Source of all values: a machine-learned model estimating the named method's output, not calculations or measurements. Some random noise has been added.

We report the ML-r2SCAN dopant segregation energy (positive if the dopant prefers the semiconductor interior to every interface site) for the Y (hcp)/Ge(111) interface with one Ag atom in an interstitial position (remark: an idealized interface) as -3.10 eV.
This section concerns an extra Fe atom between lattice sites at the interface that Si(111) forms with Hf5Ge3 (remark: an idealized interface), whose segregation energy (final minus initial energy as the dopant leaves the semiconductor interior for the best interface site) in ML-r2SCAN is -2.48 eV.
Property: interfacial segregation energy (energy at the preferred interface site, taking the semiconductor interior as zero); system: an extra Cl atom between lattice sites at the junction of Hf3Ge2 and Si(001) (remark: an idealized interface); ML-r2SCAN value: -3.8 eV.
Turning to a single Ti interstitial at the boundary between Si(111) and a film of Ta2Co (relaxed from COD 1524529) (remark: an idealized interface), the ML-r2SCAN energy of segregation (dopant at the optimal interface site minus dopant in the semiconductor) amounts to -2.3 eV.
For an extra Ru atom between lattice sites at the interface that Si(111) forms with LaH2 (remark: an idealized interface), the segregation energy (negative when the best interface site is more stable than a site inside the semiconductor) expected from ML-r2SCAN is about -1.07 eV.
The short answer is that the ML-r2SCAN segregation energy (dopant energy at the best interface site minus that inside the semiconductor) for one Al atom in place of a host Si atom at the Si(111) face beneath a layer of Pt2Si (ThH2 type) (remark: an idealized interface) is -0.9 eV.
Modelling Al occupying one Ge site at the Ge(001) face beneath a layer of Zr3Au (remark: an idealized interface) with ML-r2SCAN, one finds that the segregation energy (negative when the best interface site is more stable than a site inside the semiconductor) is -0.5 eV.
The entry for one Cr atom in an interstitial position at the Rh2Ge/Ge(111) interface (remark: an idealized interface) records the ML-r2SCAN interface segregation energy (lowest-energy interface site minus semiconductor bulk site) as about -2.62 eV.
For the segregation energy per atom (most stable interface position minus a position inside the semiconductor) of an extra C atom between lattice sites at the plane of contact between Al and Si(111) (remark: an idealized interface), ML-r2SCAN yields -3.2 eV.
For an interface between Tm and SiGe(001) containing substitutional C on the Si site (remark: an idealized interface), the segregation energy at the ML-r2SCAN level of theory is -0.89 eV.
Q: What is the ML-r2SCAN segregation energy per atom (most stable interface position minus a position inside the semiconductor) for a single B interstitial at the SiGe(001) face beneath a layer of Ga (remark: an idealized interface)? A: -3.6 eV.
System: P at a site normally held by Ge at the interface that Ge(110) forms with Ir2Si (remark: an idealized interface); functional: ML-r2SCAN; segregation energy per dopant atom: -1.5 eV.
Checked the ML-r2SCAN solute segregation energy (energy with the dopant at its preferred interface site less that with it in the semiconductor) for an interface between Sc5Sn3 and Si(001) containing S substituting for Si (remark: an idealized interface) and got -3.8 eV.
